Within ML-r2SCAN meta-GGA, trigonal FePt2O6 (P-31m) is found to have a phonon free energy at 298 K of 45 meV/atom.
Within ML-r2SCAN meta-GGA, CuLaO2 (P63/mmc) is found to have a phonon free energy at 298 K of 5 meV/atom.
Within ML-r2SCAN meta-GGA, rhombohedral Ba7La14Zn7GeTe36 (R-3) is found to have a phonon free energy at 298 K of -69 meV/atom.
tetragonal Hf4CoGe (I422) was studied in ML-r2SCAN meta-GGA, where its phonon free energy at 298 K equals -39 meV/atom.
orthorhombic Mg3ZnO4 (Pmmm) was studied in ML-r2SCAN meta-GGA, where its phonon free energy at 298 K equals 49 meV/atom.
monoclinic Sr2RhF8 (C2/m) was studied in ML-r2SCAN meta-GGA, where its phonon free energy at 298 K equals 8 meV/atom.
Within ML-r2SCAN meta-GGA, orthorhombic Mg3NiO4 (Pmmm) is found to have a phonon free energy at 298 K of 55 meV/atom.
tetragonal Zn2SeTe (P-4m2) was studied in ML-r²SCAN+rVV10, where its phonon free energy at 298 K equals -38 meV/atom.
Within ML-r²SCAN+rVV10, orthorhombic Ba(OH)Br (Pnma) is found to have a phonon free energy at 298 K of 41 meV/atom.
tetragonal In2SiTe (I-42d) was studied in ML-r²SCAN+rVV10, where its phonon free energy at 298 K equals -41 meV/atom.
Within ML-r2SCAN meta-GGA, orthorhombic K3Na2Li4Al3O9 (Pnma) is found to have a phonon free energy at 298 K of 43 meV/atom.
MgS2 (Pa-3) was studied in ML-r2SCAN meta-GGA, where its phonon free energy at 298 K equals 12 meV/atom.
orthorhombic Ra2CoF6 (Cmce) was studied in ML-r²SCAN+U, where its phonon free energy at 298 K equals -12 meV/atom.
rhombohedral MgPtF6 (R-3) was studied in ML-r²SCAN+U, where its phonon free energy at 298 K equals 29 meV/atom.
Within ML-r2SCAN meta-GGA, triclinic K3ReO2(AgN)4 (P-1) is found to have a phonon free energy at 298 K of -4 meV/atom.
cubic Ti2Ni21La6 (Fm-3m) was studied in ML-r2SCAN meta-GGA, where its phonon free energy at 298 K equals -26 meV/atom.